- a-Si0.9Al0.1O1.19N0.51 on top of 4H-SiC: ML-r2SCAN with hybrid band edges (remark: a learned potential made the glass; this method failed a lab check) electron barrier from 4H-SiC into Si0.9Al0.1O1.19N0.51 2.31 eV